Estimates for ideal, clean interfaces

Calculations on the orthorhombic Ca2Ge(011)/rhombohedral RbTmO2(10-14) interface with ML-predicted r2SCAN+rVV10 yield a work of separation per unit area of 1 J/m².
Calculations on Fm-3m MnS(100) on Fd-3m Lu2Ti2O7(100) with ML-predicted r2SCAN+rVV10 yield a work of separation per unit area of 0.99 J/m².
With ML-predicted r2SCAN+rVV10, we obtain for the hexagonal Be(10-11)/cubic TaN(100) interface a work of separation per unit area of 2.64 J/m².
With ML-predicted r2SCAN+rVV10, we obtain for the face-centered cubic Au(100)/cubic SrTe(100) interface (remark: this method failed a lab check: work of separation) a work of separation per unit area of 1.13 J/m².
With ML-predicted r2SCAN+rVV10, we obtain for P63/mmc Cr2AlC(0001) on I-42m V3S(100) a work of separation per unit area of 4.29 J/m².
With ML-predicted r2SCAN+rVV10, we obtain for the D8m W5Si3(110)/hexagonal Zn(0001) interface a work of separation per unit area of 2.84 J/m².
With ML-predicted r2SCAN+rVV10, we obtain for the cubic FeNi3(100)/monoclinic Nb2Se(001) interface a work of separation per unit area of 2.55 J/m².
Calculations on TiAl(101) on HfO2(001) (baddeleyite structure) with ML-predicted r2SCAN+rVV10 (remark: this method failed a lab check: a work of adhesion's change between two substrates) yield an interface separation energy of 1.96 J/m².